# A fitted model's guesses

[ML-r2SCAN] monoclinic BaAg2Se2 (110) in C2/c: valence band maximum below the vacuum level = 4.64 eV
[ML-HSE06] GdCu3Ti4O12 in Im-3: predicted bandgap energy = 0.05 eV